{"formula": "amorphous Ba55K36Co9 oxide", "xc": "ML-r²SCAN+rVV10", "remark": "a learned potential made the glass", "Young's modulus E [GPa]": 32}
{"formula": "non-crystalline titanium gallium oxide (Ti0.68Ga0.32O1.84)", "xc": "ML-r²SCAN+rVV10", "remark": "a learned potential made the glass", "Young's modulus E [GPa]": 119}